Predictions of a model fitted to DFT for known or invented materials

Calculations on Zr3Sc4O12 (P1) with ML-DFT (r2SCAN) yield a bulk modulus B of 191 GPa.